Properties predicted by machine learning (not calculations).

[ML-r2SCAN+U] Ca2Mn(OH)6 [P2_1/c], T = 300 K: isotopically pure lattice thermal conductivity = 2.42 W m-1 K-1
[ML-r2SCAN+rVV10] 1L SnO on an Ir(100) electrode: unrelaxed separation energy per unit area = 2.82 J m⁻²
[ML-r2SCAN+D4] cesium sulfide CsS [Pbcn], (010) surface: ionization energy = 3.05 eV
[ML-DFT (r2SCAN)] Y-Pd-Al compound Y3Pd8Al19 [P6_3/mmc], (21-30) surface: surface formation energy = 1.52 J m⁻²
[ML-r2SCAN and r2SCAN+rVV10] K4CdAs2 [R-3m]: electronic dielectric constant = 4.72
[ML-r2SCAN+rVV10] K2Ba3Cu2As2S10 [C2/m]: hole effective mass = 2.35 m_e
[ML-r2SCAN+rVV10] strontium titanium antimonide Sr2TiSb [P4/mmm]: shear modulus of elasticity = 24.3 GPa
[ML-hybrid DFT (HSE06)] Ba2MgB6O12 [R-3c]: electronic dielectric constant = 2.63
[ML-DFT (r2SCAN)] thallium gold tin sulfide TlAuSnS3 [P4cc], temperature: 300: average LTC at 300 K excluding isotope scattering, from r2SCAN Boltzmann transport calculations = 0.52 W m-1 K-1
[ML-DFT (r2SCAN)] beryllium chromium nitride Be3CrN4 [Pmn2_1], (120) surface: surface formation energy = 1.46 J m⁻²
[ML-r2SCAN+rVV10 with HSE06 band edges] Cmcm CaAg(010) on I222 Ag2BaSnS4(100) (remark: this method failed a lab check): n-SBH = 0.46 eV
[ML-r2SCAN+rVV10] scandium silver sulfide ScAgS2 [P3m1], Vac_S^0 center, sulfur-rich environment: formation energy = 2.18 eV
[ML-r2SCAN with hybrid band edges] amorphous Ho0.8Ta0.2O1.7/1L MoTe2 (remark: a learned potential made the glass; this method failed a lab check; 4f levels left out): conduction-band offset ΔEc (barrier for electrons) = 2.55 eV
[ML-DFT (r2SCAN)] Ho-Rh-Pd compound HoRh2Pd [R-3m]: ωp = 3.55 eV
[an ML model of a learned potential] a-Se0.57Sb0.32Ge0.11: ρ_mass = 4.96 g/cm3
[ML-DFT (r2SCAN)] fcc indium, dilute Pt solute: E_sol relative to the pure solute element = -0.54 eV
[ML-DFT (r2SCAN)] SrS2 [Pa-3], (100) surface: ionization energy = 4.86 eV
[ML-r2SCAN+rVV10] a-Sb0.42Se0.29S0.23Ge0.06 (remark: a learned potential made the glass): modulus of elasticity = 20.9 GPa
[ML-hybrid DFT (HSE06)] silver hafnium fluoride Ag2HfF6 [P-62m], O_F center (remark: further charges may be stable): acceptor level (1-/0) above Ev = 1.85 eV
[ML-r2SCAN+rVV10 with HSE06 band edges] Ir(111) coating on ZrO2-terminated BaZrO3(001): n-SBH = 2.27 eV
[ML-r2SCAN+rVV10] strontium titanium oxide Sr3Ti2O7 [P-1], (001) surface: surface formation energy = 0.83 J m⁻²
[ML-r2SCAN+rVV10] RbTbSe2(11-20)/CoGa(110) stack (remark: this method failed a lab check): work of separation per unit area = 1.07 J m⁻²
[ML-DFT (r2SCAN)] YLa(BO3)2 [R-3]: electronic dielectric constant = 3.34
[ML-DFT (r2SCAN)] Ru-Pd-Sn compound Ru2PdSn [Fm-3m], (110) surface: work function Φ = 4.68 eV